crystal; space group; theory; shear elastic modulus [GPa]
Li₂CaBr₄; Imma, no. 74; ML-r²SCAN+rVV10; 10.2